triclinic LaHgMnBr₃ [P1, #1] | ML-r2SCAN meta-GGA | hole effective mass: 2.46 m0
orthorhombic Y₃VO(PbO₃)(O₂)₂ [I222, #23] | ML-r2SCAN meta-GGA | hole effective mass: 3.06 m0
rhombohedral RbCrAsPO₇ [R3m, #160] | ML-r2SCAN+U | hole effective mass: 7.6 m0
rhombohedral Gd₂Ni₂O₅ [R32, #155] | ML-r2SCAN meta-GGA | hole effective mass: 2.54 m0